{"formula": "Bi₄Se₃Te₃", "sg": "R3m, No. 160", "xc": "ML-r²SCAN shifted to the HSE06 gap+SOC", "optical absorption coefficient for vertical transitions at a wavelength of 589 nm [per μm]": 62.2}
{"formula": "antiferroelectric PbZrO₃(001)/orthorhombic Ba₂In₂O₅(100) stack", "xc": "ML-r²SCAN+rVV10", "shortest film–substrate distance [Å]": 1.92}